Task: estimate the ML-r2SCAN+rVV10 result for rhombohedral Rb2H13C21N10Cl5O9 (space group R-3, rhombohedral) (remark: without LO-TO splitting).
Answer: highest phonon wavenumber at q = 0 (without LO–TO splitting) 3283 1/cm

Q: What does ML-HSE06 give for trigonal K7Pa6TeNO18F10 (space group P31m, trigonal) (remark: without LO-TO splitting)?
A: The highest phonon wavenumber at q = 0 (without LO–TO splitting) is 1033 1/cm.

Task: estimate the ML-r2SCAN result for orthorhombic RbNH2SO3 (space group Pbcm, orthorhombic) (remark: without LO-TO splitting).
Answer: highest phonon wavenumber at q = 0 (without LO–TO splitting) 3472 1/cm

Q: What does ML-PBE0 give for monoclinic Gd3In5O12 (space group P2_1/m, monoclinic) (remark: without LO-TO splitting)?
A: The highest phonon wavenumber at q = 0 (without LO–TO splitting) is 661 1/cm.

Q: What does ML-r2SCAN give for Hf2Ti6Fe9Ir3 (space group Immm) (remark: without LO-TO splitting)?
A: The highest phonon wavenumber at q = 0 (without LO–TO splitting) is 335 1/cm.

Task: estimate the ML-r2SCAN+rVV10 result for rhombohedral Na2CdI2Cl9 (space group R3, rhombohedral) (remark: without LO-TO splitting).
Answer: highest phonon wavenumber at q = 0 (without LO–TO splitting) 299 1/cm

Task: estimate the ML-r2SCAN+rVV10 result for tetragonal Cu2BeHgTe4 (space group I-42m, tetragonal) (remark: without LO-TO splitting).
Answer: highest phonon wavenumber at q = 0 (without LO–TO splitting) 412 1/cm

Q: What does ML-r2SCAN+U give for tetragonal MnAcSnO6 (space group P4_2nm, tetragonal) (remark: without LO-TO splitting)?
A: The highest phonon wavenumber at q = 0 (without LO–TO splitting) is 701 1/cm.